formula  symmetry  system  functional  migration energy [eV]
titanyl nitrate (TiO(NO₃)₂)  P3₁, No. 144  vacancy-mediated nitrogen self-diffusion, ion charge: 2, path: the easiest  ML-r²SCAN+U on a learned potential's paths  1.29
Al₁₆Zn₅Ge₅As₄  P4/mmm, No. 123  vacancy-mediated aluminum self-diffusion, path: the easiest  ML-r²SCAN+rVV10 on a learned potential's paths  0.72
CH₅NTeZn  Pbca, No. 61  interstitial hydrogen diffusion, ion charge: 2, path: the easiest  ML-HSE06 on a learned potential's paths  0.29
AgSe₂  Pa3̄, No. 205  vacancy-mediated silver self-diffusion, path: the easiest  ML-r²SCAN on a learned potential's paths  0.67